Surrogate-model predictions

formula; space group; case; functional; result
4H-SiC; -; nearest-neighbour configuration of the C monovacancy and the Ni_i defect; ML-estimated HSE06; binding energy of the complex formed via v_C(+2) + Ni_i(0) → v_C–Ni_i(+2) 1.4 eV
HfO2; Pca21; extra H atom between lattice sites next to Ti occupying one Hf site; surrogate HSE06; binding energy (positive if they attract) (between neutral defects) 2.26 eV